Output of a DFT surrogate for known or invented materials (not first-principles results)

1. HgZnSe (Hg content 56.25%)/HgMgS (Hg content 68.75%) on InP(110): ML-HSE06+SOC (remark: this method failed a lab check) valence-band edge of Hg$_{0.5625}$Zn$_{0.4375}$Se above that of Hg$_{0.6875}$Mg$_{0.3125}$S 0.55 eV
2. HgTcF6 [C2/m], neutral Hg vacancy, Hg-rich: ML-DFT (r2SCAN) defect formation enthalpy ΔH$_f$ 2.53 eV
3. AgBiMn$_2$F$_8$ [P1, #1]: ML-hybrid DFT (HSE06) high-frequency dielectric constant 2.70
4. Tb$_3$Ni$_6$Sn$_5$ [Immm, #71]: ML-DFT (r2SCAN) enthalpy of formation -0.52 eV/atom
5. MgZnSnF$_6$ [P312, #149]: ML-DFT (r2SCAN) enthalpy of formation -2.89 eV/atom
6. (10$\bar{1}$10)-oriented Sc$_4$Pd$_2$ZnIn surface [R$\bar{3}$m, #166]: an ML model of the study of adsorption in HSE06 (starting from r²SCAN's structures) DFT-HSE06 adsorption energy of atomic sulfur -3.17 eV
7. ScZn$_6$Cr$_2$Pd$_{27}$ [P$\bar{1}$, #2]: ML-DFT (r2SCAN) enthalpy of formation -0.34 eV/atom
8. Bi$_2$CaTiO$_6$ [R3, #146]: ML-DFT (r2SCAN) (remark: without LO-TO splitting) highest Γ-point phonon frequency 679 cm^-1
9. (1 1 2)-oriented CaMg$_2$Pd$_2$ surface [I4/mmm, #139]: ML-DFT (r2SCAN) workfunction 3.56 eV
10. InAl$_3$Sb$_4$ [P$\bar{4}$3m, #215], aluminum interstitial migration, ion charge: 3, path: the easiest: ML-r²SCAN on a learned potential's paths activation energy for migration 0.94 eV
11. Pb$_2$(C$_2$O$_4$)I$_2$·2H$_2$O [C2/m, #12]: ML-DFT (r2SCAN) K$_0$ 23.5 GPa
12. bilayer HfTe$_3$: ML-r²SCAN+rVV10 (remark: this method failed a lab check) energy per unit area required to separate the layers 0.381 J m-2
13. (2 1 1)-oriented SrMgAsF surface [P4/nmm, #129], from the bulk band edges: ML-DFT (r2SCAN) ionization potential 4.13 eV
14. WSi/a-HfSiO$_4$ interface: ML-DFT (r2SCAN) (remark: a learned potential made the glass) rigid work of separation 0.78 J m-2
15. Pd3Sn on Si(110): ML-DFT (r2SCAN) interfacial energy σ -0.09 J m-2
16. Y$_5$RhAu$_4$ [P4/mmm, #123]: ML-DFT (r2SCAN) estimated band gap 0.00 eV
17. Be$_3$InGa$_3$PS$_9$ [Cm, #8]: ML-r²SCAN+rVV10 hole effective mass m$_p$* 2.45 m0
18. InGaAs (In content 56.25%)/Al$_{0.5}$Ga$_{0.5}$P$_{0.25}$Sb$_{0.75}$ on InP(001): ML-HSE06+SOC (remark: this method failed a lab check) valence-band edge of In$_{0.5625}$Ga$_{0.4375}$As above that of Al$_{0.5}$Ga$_{0.5}$P$_{0.25}$Sb$_{0.75}$ -0.34 eV
19. AlHfSiON glass (27.3 at.% Al, 8.6 at.% Hf, 3.1 at.% Si, 54.3 at.% O and 6.7 at.% N): ML-r²SCAN+rVV10 (remark: a learned potential made the glass) modulus of elasticity 156 GPa
20. amorphous Si18Sb68Te14: ML-DFT (r2SCAN) (remark: a learned potential made the glass) zero-frequency dielectric constant 32.0
21. CuAu(101) deposited on LaOBr(001) (matlockite structure): ML-r²SCAN+rVV10 (remark: this method failed a lab check) reversible work per unit area to separate the interface into two free surfaces 0.38 J m-2
22. (1 1 0)-oriented Na$_2$BiSb surface [I$\bar{4}$2d, #122]: ML-RPBE DFT (RPBE) adsorption energy for N* 1.43 eV
23. Mo3Ge [P42/nbc], (111) surface: ML-DFT (r2SCAN) workfunction 4.25 eV
24. crystalline WMoC$_2$/a-HfO$_2$ interface, with 4.5 O/nm² at the interface: ML-DFT (r2SCAN) (remark: a learned potential made the glass; this method failed a lab check) metal gate effective work function 4.55 eV